## orthorhombic GdCr$_3$TeClO$_7$ in Cmcm, orthorhombic
ML-HSE06, on the structure from r2SCAN results
electronic permittivity: 4.34

## rhombohedral BaMg(TeO$_3$)$_2$ in R$\bar{3}$, rhombohedral
ML-r²SCAN results
electronic permittivity: 3.58

## tetragonal CaMg$_{14}$Bi$_6$As$_4$ in P4$_2$nm, tetragonal
ML-r²SCAN results
electronic permittivity by r2SCAN: 10.9

## monoclinic Sr$_2$CuWO$_6$ in P2$_1$/c, monoclinic
ML-r²SCAN results
electronic permittivity: 5.18